# Estimates from a network trained on simulations for real and hypothetical materials (not simulated directly)

formula  symmetry  system  functional  result
Cu2SiTe2  C2/c, monoclinic  -  ML-r2SCAN shifted to the HSE06 gap + spin-orbit coupling  predicted onset energy in excess of the band gap Eg 0.20 eV
Cu2GeO4  Pnma, orthorhombic  at T = 300 K  ML-r2SCAN+U  four-phonon share of heat-carrying phonon scattering in per cent 10
YReAl2B2  R-3m, rhombohedral  -  ML-DFT-r2SCAN  net magnetization 0.02 T
Ba3PdAu3  Imm2, orthorhombic  -  ML-DFT-r2SCAN  imaginary part of the dielectric constant due to interband transitions at 3 eV 7.5